Within ML-rev-vdW-DF2, tetragonal CuLi3K4Se2S2 (P-4m2) is found to have a formation energy of -1.14 eV per atom.
Within ML-r2SCAN, the crystalline BeYC2–amorphous HfO2 interface (remark: a learned potential made the glass) is found to have a unrelaxed work of separation of 3.18 J/m².